Output of a DFT surrogate for materials that may not exist

- Zr4SiMo2As4S10 (F-43m), (100)-oriented surface: an ML model of the study of adsorption in HSE06+D4 (starting from r2SCAN's structures) adsorption energy of hydrogen from HSE06 with the D4 dispersion correction -0.31 eV
- TlCdF3 (Pm-3m): ML-r2SCAN+rVV10 shear elastic modulus 24.1 GPa
- Ge2Cr3Ag4 (P-3m1): ML-r2SCAN meta-GGA shear elastic modulus 32.1 GPa
- Mn3VCl8 (R-3m): ML-r2SCAN+U+rVV10 hole eff. mass 11.3 m_e
- amorphous Ge17Sn14Te23Se46: ML-r2SCAN+rVV10 (remark: a learned potential made the glass) mass density (ρ) 5.01 g/cc
- LuGaO3 (C2/c): ML-r2SCAN meta-GGA (remark: without LO-TO splitting) ω_max(Γ) 765 1/cm
- amorphous Si0.42Al0.36Sr0.22OxNy (N/(N+O) = 0.19): ML-r2SCAN+rVV10 (remark: a learned potential made the glass) per-atom formation energy -2.78 eV atom⁻¹
- KClF6 (R-3): ML-r2SCAN meta-GGA static εr 6.9
- distrontium silicide (R-3m): ML-r2SCAN meta-GGA shear elastic modulus 16.3 GPa
- Sr2NiPd4Si3 (P2/m): ML-r2SCAN meta-GGA plasma frequency 3.99 eV
- ZnAg7Te4F6 (C2/c): ML-r2SCAN meta-GGA predicted bandgap 0.00 eV
- C10Cu7BrINO (P-1): ML-r2SCAN+rVV10 average electron effective mass 1.85 m_e
- Ni2CdO3 (Immm): ML-r2SCAN meta-GGA hole eff. mass 1.12 m_e
- monoclinic ZrO2(110) deposited on tetragonal AlInP2(100) [zincblende (110)]: ML-r2SCAN+rVV10 (remark: this method failed a lab check) work of separation 1.21 J/m2
- VP on ZnO(000-1): ML-r2SCAN with HSE06 band edges (remark: this method failed a lab check) Ec − EF at the interface -0.15 eV
- Ti2SiW2O12 (P1): ML-r2SCAN meta-GGA static εr 26.0
- Sb3Te7 (C2): ML-r2SCAN+rVV10 shear elastic modulus 11.3 GPa
- Ge18H28F6O6Zn (P-1): ML-r2SCAN+rVV10 average electron effective mass 1.99 m_e
- Ho3Ni6K2 (Im-3m): ML-r2SCAN meta-GGA intrinsic resistivity at 300 K 63 micro-ohm cm
- ZnS0.125Te0.875–Hg0.6875Mg0.3125Se heterointerface, pseudomorphic on InP(110): ML-HSE06 + SOC (remark: this method failed a lab check) valence band offset of ZnS0.125Te0.875 with respect to Hg0.6875Mg0.3125Se 0.44 eV
- Ca2Mg5Ga (Cmcm): ML-r2SCAN meta-GGA formation energy -0.14 eV atom⁻¹
- Pd3RhO6 (Cmmm): ML-r2SCAN meta-GGA plasma frequency 1.80 eV
- LiP2F3 (C2/m): ML-r2SCAN+rVV10 shear elastic modulus 12.9 GPa
- Ru(10-11)–1L Sb2Te3 interface: ML-r2SCAN+rVV10 ideal work of separation (unrelaxed) 3.01 J/m2
- film of δ-NbN(100) on hexagonal AlN(10-10), lattice match 2: ML-r2SCAN+rVV10 with HSE06 band edges (remark: this method failed a lab check) Ec − EF at the interface 2.72 eV
- GaAs0.6875P0.3125–Si0.3125Ge0.6875 heterointerface, pseudomorphic on Si0.375Ge0.625(001): ML-HSE06 + SOC (remark: this method failed a lab check) valence band offset of GaAs0.6875P0.3125 with respect to Si0.3125Ge0.6875 -0.39 eV
- ScS3N3 (P63/mmc), S on N's site: ML-r2SCAN with HSE06 band edges (remark: further charges may be stable) trap level Et − Ev (0/-) 1.47 eV
- perovskite PrScO3(101)/cubic MgSe(100) heterojunction: ML-r2SCAN+rVV10 with HSE06 band edges (remark: 4f levels left out) valence band offset of PrScO3 with respect to MgSe -2.21 eV
- Ca3PAs (Pm-3m): ML-r2SCAN meta-GGA hole eff. mass 0.41 m_e
- Te4H5LiO2 (C2/c): ML-r2SCAN+rVV10 (remark: without LO-TO splitting) ω_max(Γ) 3206 1/cm
- Rb3Al3Tl6V5F30 (C2/m): ML-r2SCAN+U formation energy -3.05 eV atom⁻¹
- Th3ZrSe8 (P1), Hg on Th's site: ML-HSE06 hybrid DFT (remark: further charges may be stable) trap level Et − Ev (+/0) 0.14 eV